Estimates for ideal, clean interfaces

* ZrRu (111) [Pm-3m] covered by Nb (111) [Im-3m]: ML-estimated r2SCAN+rVV10 separation work 6.2 J/m2
* La2O2S (0001) [P-3m1] covered by Cr3C (010) [Pnma]: ML-estimated r2SCAN+rVV10 (remark: this method failed a lab check: work of separation) separation work 2.2 J/m2
* InGaO3 (11-20) [P63/mmc] covered by Fe (110) [Im-3m]: ML-estimated r2SCAN+rVV10 (remark: this method failed a lab check: work of separation) separation work 2.1 J/m2
* NbN (100) [Fm-3m] covered by TbZn (100) [Pm-3m]: ML-estimated r2SCAN+rVV10 separation work 2.6 J/m2
* RuAl (111) [Pm-3m] covered by TiB2 (10-11) [P6/mmm]: ML-estimated r2SCAN+rVV10 separation work 4.4 J/m2
* Fm-3m Ca(111) on P6/mmm HfB2(10-11): ML-estimated r2SCAN+rVV10 separation work 2 J/m2
* Fm-3m Cu(100) on P-3m1 CaMg2As2(0001): ML-estimated r2SCAN+rVV10 (remark: this method failed a lab check: work of separation) separation work 1.4 J/m2
* Nb4N5 (001) [I4/m] covered by Nb2Se (001) [C2/m]: ML-estimated r2SCAN+rVV10 separation work 1.4 J/m2